Estimated by a model fitted to DFT

rhombohedral CdCl2 (0001) covered by tetragonal Nb5Se4 (100) by ML-estimated r2SCAN+rVV10 (remark: this method failed a lab check: work of separation) -> work of separation 0.13 J/m²
tetragonal FePt (001) covered by CsCl-type NdZn (111) by ML-estimated r2SCAN+rVV10 -> work of separation 3.73 J/m²
P63/mmc Tl(0001) on I4/m Ti5Te4(110) by ML-estimated r2SCAN+rVV10 -> work of separation 0.62 J/m²
InSe (0001) (P63/mmc) covered by cubic DyH2 (110) by ML-estimated r2SCAN+rVV10 (remark: this method failed a lab check: work of separation) -> work of separation 0.69 J/m²
Cmcm YSi(001) on P4/mmm NbIr(101) by ML-estimated r2SCAN+rVV10 -> work of separation 2.83 J/m²
orthorhombic Ba3P4 (100) covered by trigonal SrMg2N2 (0001) by ML-estimated r2SCAN+rVV10 -> work of separation 0.88 J/m²
Fd-3m Ge(100) on R-3m NaTmS2(10-14) by ML-estimated r2SCAN+rVV10 -> work of separation 1.06 J/m²
MoSi2-type OsAl2 (101) covered by tetragonal Ba2SnO4 (001) by ML-estimated r2SCAN+rVV10 -> work of separation 1.74 J/m²
C2/m CuAl(11-2) on Cmcm V2B3(010) by ML-estimated r2SCAN+rVV10 -> work of separation 3.88 J/m²
Pm-3m FeNi3(111) on F-43m ZnTe(100) by ML-estimated r2SCAN+rVV10 (remark: this method failed a lab check: work of separation) -> work of separation 1.56 J/m²
cubic YN (100) covered by bcc Na (110) by ML-estimated r2SCAN+rVV10 (remark: this method failed a lab check: work of separation) -> work of separation 0.56 J/m²
hexagonal Tm (10-11) covered by bcc Ta (111) by ML-estimated r2SCAN+rVV10 -> work of separation 3.35 J/m²
Fm-3m YB12(110) on Fm-3m Li2Se(110) by ML-estimated r2SCAN+rVV10 (remark: this method failed a lab check: work of separation) -> work of separation 1.29 J/m²
Cr(110) on YB2(10−11) (aluminium diboride structure) by ML-estimated r2SCAN+rVV10 (remark: this method has passed no lab check, and failed one on pairs that react) -> work of separation 3.81 J/m²
cubic CsAu (110) covered by pyrochlore Lu2Sn2O7 (110) by ML-estimated r2SCAN+rVV10 -> work of separation 0.85 J/m²
cubic HoTl (111) covered by hexagonal Ni3N (0001) by ML-estimated r2SCAN+rVV10 -> work of separation 3.26 J/m²